Estimated by a model fitted to DFT

ML-estimated HSE06 run on β-Si3N4 (P63/m), Be_Si-Ge_Si complex finished: binding energy associated with Be_Si(-2) + Ge_Si(-2) → Be_Si–Ge_Si(-4) = -1.46 eV
ML-predicted HSE06 run on HfZrO4 (Pc), nearest-neighbour pair of a single W atom replacing Zr and substitutional Ta on the Hf site, an ordered alloy finished: energy released by the reaction Ta_Hf(-1) + W_Zr(-3) → Ta_Hf–W_Zr(-4) = 0.32 eV